ML-HSE06 gives ordered Ga$_{0.75}$Al$_{0.25}$P(210) surface (space group P$\bar{4}$3m) (from the bulk band edges) an electron affinity of 3.35 eV. ML-r²SCAN+rVV10 gives Sc$_2$OSe$_2$(011) surface (space group Pnma) (from the bulk band edges) an electron affinity of 4.44 eV. ML-HSE06 predicts that PbGeO$_3$(001) surface (space group P2$_1$/m) (from the bulk band edges) has an electron affinity of 2.44 eV. ML-HSE06 gives C$_{12}$H$_{14}$O$_{16}$Mg$_3$(100) surface (space group P$\bar{1}$) (from the bulk band edges) an electron affinity of 1.63 eV. ML-r²SCAN+U gives La$_2$FeAlO$_6$(11$\bar{2}$0) surface (space group R$\bar{3}$) (from the bulk band edges) an electron affinity of 3.58 eV. ML-r²SCAN+rVV10 predicts that Rb$_3$Ti$_2$Br$_9$(0001) surface (space group P6$_3$/mmc) (from the bulk band edges) has an electron affinity of 4.01 eV. ML-r²SCAN gives Sr$_3$Fe$_2$H$_2$O$_5$(103) surface (space group Immm) (from the bulk band edges) an electron affinity of 2.36 eV. ML-HSE06 gives HfIrSb(331) surface (space group F$\bar{4}$3m) (from the bulk band edges) an electron affinity of 2.80 eV. ML-HSE06 predicts that Am$_2$Au$_5$F$_{21}$(110) surface (space group P2/c) (from the bulk band edges) has an electron affinity of 6.90 eV. ML-HSE06 predicts that the (111) surface of Y2Se3 (space group Fddd) (from the bulk band edges) has an electron affinity of 3.73 eV. ML-r²SCAN+rVV10 gives TlPHSe$_3$(31$\bar{1}$) surface (space group C2/m) (from the bulk band edges) an electron affinity of 4.08 eV. ML-r²SCAN+U predicts that the (110) surface of Mg2NiO4 (space group Imma) (from the bulk band edges) has an electron affinity of 4.86 eV. ML-r²SCAN predicts that ordered Al$_{0.25}$In$_{0.5}$Ga$_{0.25}$As$_{0.5}$P$_{0.5}$(100) surface (space group P$\bar{4}$m2) (from the bulk band edges) has an electron affinity of 4.08 eV. ML-r²SCAN gives AgAl$_5$Se$_8$(111) surface (space group F$\bar{4}$3m) (from the bulk band edges) an electron affinity of 4.50 eV. ML-r²SCAN predicts that the (010) surface of Sn5O8 (space group Pca21) (from the bulk band edges) has an electron affinity of 4.07 eV. ML-r²SCAN gives Ag$_3$LiS$_2$(10$\bar{1}$1) surface (space group R32) (from the bulk band edges) an electron affinity of 4.16 eV.